Neural-network predictions for known or invented materials.

compound  theory  result
Si0.1875Ge0.8125/Hg0.4375Zn0.5625S0.4375Se0.4375Te0.125 on Ge(110)  ML-HSE06 + spin-orbit coupling  estimated energy gap of Hg$_{0.4375}$Zn$_{0.5625}$S$_{0.4375}$Se$_{0.4375}$Te$_{0.125}$ 1.1 eV
GaAs0.5Sb0.5/GaP0.5625Sb0.4375 on GaAs(110)  ML-HSE06 + spin-orbit coupling  estimated energy gap of GaP$_{0.5625}$Sb$_{0.4375}$ 1.2 eV
junction between In$_{0.125}$Al$_{0.5}$Ga$_{0.375}$As$_{0.9375}$P$_{0.0625}$ and GaAsP (18.75% P) (substrate: Al$_{0.0625}$Ga$_{0.9375}$As(001))  ML-HSE06 + spin-orbit coupling  estimated energy gap of GaAs$_{0.8125}$P$_{0.1875}$ 1.5 eV
junction between HgZnTe (50% Hg) and Zn$_{0.375}$Cd$_{0.5625}$Mg$_{0.0625}$Te (substrate: CdTe(001))  ML-HSE06 + spin-orbit coupling  estimated energy gap of Zn$_{0.375}$Cd$_{0.5625}$Mg$_{0.0625}$Te 1.4 eV
junction between In$_{0.3125}$Ga$_{0.6875}$As$_{0.5}$Sb$_{0.5}$ and GaAsSb (50% Sb) (substrate: GaSb(001))  ML-HSE06 + spin-orbit coupling  estimated energy gap of GaAs$_{0.5}$Sb$_{0.5}$ 0.33 eV
In0.5Ga0.5Sb/In0.625Ga0.375As0.6875Sb0.3125 on GaSb(001)  ML-HSE06 + spin-orbit coupling  estimated energy gap of In$_{0.625}$Ga$_{0.375}$As$_{0.6875}$Sb$_{0.3125}$ 0.15 eV
junction between GaAsSb (12.5% Sb) and Zn$_{0.0625}$Mg$_{0.9375}$S$_{0.5}$Se$_{0.5}$ (substrate: In$_{0.125}$Ga$_{0.875}$P(001))  ML-HSE06 + spin-orbit coupling  estimated energy gap of Zn$_{0.0625}$Mg$_{0.9375}$S$_{0.5}$Se$_{0.5}$ 3.4 eV
junction between Al$_{0.875}$Ga$_{0.125}$As$_{0.75}$Sb$_{0.25}$ and InAsP (18.75% P) (substrate: InP(001))  ML-HSE06 + spin-orbit coupling  estimated energy gap of InAs$_{0.8125}$P$_{0.1875}$ 0.52 eV
junction between AlPSb (81.25% Sb) and InAsP (6.25% P) (substrate: InP(001))  ML-HSE06 + spin-orbit coupling  estimated energy gap of InAs$_{0.9375}$P$_{0.0625}$ 0.40 eV
junction between In$_{0.5}$Ga$_{0.5}$As$_{0.9375}$Sb$_{0.0625}$ and InAsP (18.75% P) (substrate: GaP(001))  ML-HSE06 + spin-orbit coupling  estimated energy gap of InAs$_{0.8125}$P$_{0.1875}$ 0.48 eV
junction between InAlAs (87.5% In) and AlAsSb (75% Sb) (substrate: InAs(001))  ML-HSE06 + spin-orbit coupling  estimated energy gap of AlAs$_{0.25}$Sb$_{0.75}$ 1.4 eV
junction between SiGe (96.875% Ge) and Si$_{0.25}$Ge$_{0.71875}$Sn$_{0.03125}$ (substrate: Si(001))  ML-HSE06 + spin-orbit coupling  estimated energy gap of Si$_{0.25}$Ge$_{0.71875}$Sn$_{0.03125}$ 0.52 eV
junction between In$_{0.125}$Al$_{0.4375}$Ga$_{0.4375}$Sb and AlGaSb (6.25% Al) (substrate: GaSb(001))  ML-HSE06 + spin-orbit coupling  estimated energy gap of Al$_{0.0625}$Ga$_{0.9375}$Sb 0.63 eV
junction between SiGe (34.375% Ge) and SiGe (28.125% Ge) (substrate: Ge(110))  ML-HSE06 + spin-orbit coupling  estimated energy gap of Si$_{0.71875}$Ge$_{0.28125}$ 0.8 eV
junction between SiGe (75% Ge) and Zn$_{0.875}$Mg$_{0.125}$S$_{0.375}$Se$_{0.625}$ (substrate: Ge(110))  ML-HSE06 + spin-orbit coupling  estimated energy gap of Zn$_{0.875}$Mg$_{0.125}$S$_{0.375}$Se$_{0.625}$ 2.5 eV
junction between GeSn (9.375% Sn) and GaAsP (31.25% P) (substrate: Al$_{0.125}$Ga$_{0.875}$As(001))  ML-HSE06 + spin-orbit coupling  estimated energy gap of GaAs$_{0.6875}$P$_{0.3125}$ 1.5 eV
junction between AlGaN (50% Al) and InN (substrate: GaN(0001))  ML-HSE06 + spin-orbit coupling  estimated energy gap of InN 0.8 eV
junction between In$_{0.6875}$Ga$_{0.3125}$As$_{0.375}$P$_{0.625}$ and Cd$_{0.625}$Mg$_{0.375}$S$_{0.5}$Se$_{0.5}$ (substrate: GaP$_{0.3125}$Sb$_{0.6875}$(110))  ML-HSE06 + spin-orbit coupling  estimated energy gap of Cd$_{0.625}$Mg$_{0.375}$S$_{0.5}$Se$_{0.5}$ 2.4 eV
junction between In$_{0.6875}$Ga$_{0.3125}$As$_{0.625}$Sb$_{0.375}$ and Hg$_{0.4375}$Cd$_{0.0625}$Mg$_{0.5}$S$_{0.4375}$Te$_{0.5625}$ (substrate: InP(001))  ML-HSE06 + spin-orbit coupling  estimated energy gap of Hg$_{0.4375}$Cd$_{0.0625}$Mg$_{0.5}$S$_{0.4375}$Te$_{0.5625}$ 1.2 eV
junction between GaPSb (75% Sb) and AlGaAs (68.75% Al) (substrate: AlAs(001))  ML-HSE06 + spin-orbit coupling  estimated energy gap of Al$_{0.6875}$Ga$_{0.3125}$As 2.0 eV
Si0.8125Ge0.1875/Si0.4375Ge0.5625 on Si(110)  ML-HSE06 + spin-orbit coupling  estimated energy gap of Si$_{0.4375}$Ge$_{0.5625}$ 0.64 eV
In0.25Al0.75Sb/In0.9375Ga0.0625As on GaSb(001)  ML-HSE06 + spin-orbit coupling  estimated energy gap of In$_{0.9375}$Ga$_{0.0625}$As 0.23 eV
junction between CdS and MgTe (substrate: Zn$_{0.375}$Cd$_{0.625}$Te(001))  ML-HSE06 + spin-orbit coupling  estimated energy gap of MgTe 3.0 eV
junction between InAlAs (25% In) and AlAsP (12.5% P) (substrate: In$_{0.25}$Al$_{0.75}$As(001))  ML-HSE06 + spin-orbit coupling  estimated energy gap of AlAs$_{0.875}$P$_{0.125}$ 1.8 eV
junction between InGaAs (25% In) and In$_{0.1875}$Ga$_{0.8125}$As$_{0.75}$P$_{0.25}$ (substrate: GaAs(001))  ML-HSE06 + spin-orbit coupling  estimated energy gap of In$_{0.1875}$Ga$_{0.8125}$As$_{0.75}$P$_{0.25}$ 1.3 eV
junction between SiGe (37.5% Ge) and SiGe (34.375% Ge) (substrate: Si$_{0.6875}$Ge$_{0.3125}$(001))  ML-HSE06 + spin-orbit coupling  estimated energy gap of Si$_{0.65625}$Ge$_{0.34375}$ 1.0 eV
junction between CdSTe (37.5% Te) and InSb (substrate: ZnTe(001))  ML-HSE06 + spin-orbit coupling  estimated energy gap of InSb 0.14 eV
junction between In$_{0.125}$Al$_{0.875}$As$_{0.5}$P$_{0.5}$ and InAlAs (62.5% In) (substrate: InP(001))  ML-HSE06 + spin-orbit coupling  estimated energy gap of In$_{0.625}$Al$_{0.375}$As 1.1 eV
junction between Ge and Al$_{0.8125}$Ga$_{0.1875}$As$_{0.9375}$P$_{0.0625}$ (substrate: Si$_{0.75}$Ge$_{0.25}$(001))  ML-HSE06 + spin-orbit coupling  estimated energy gap of Al$_{0.8125}$Ga$_{0.1875}$As$_{0.9375}$P$_{0.0625}$ 1.6 eV
junction between In$_{0.625}$Al$_{0.375}$As$_{0.625}$Sb$_{0.375}$ and GaAsSb (6.25% Sb) (substrate: GaSb(110))  ML-HSE06 + spin-orbit coupling  estimated energy gap of GaAs$_{0.9375}$Sb$_{0.0625}$ 0.19 eV
junction between SiGe (71.875% Ge) and CdMgS (25% Cd) (substrate: GaAs(001))  ML-HSE06 + spin-orbit coupling  estimated energy gap of Cd$_{0.25}$Mg$_{0.75}$S 3.7 eV
junction between InP and HgCdS (25% Hg) (substrate: GaAs(001))  ML-HSE06 + spin-orbit coupling  estimated energy gap of Hg$_{0.25}$Cd$_{0.75}$S 1.6 eV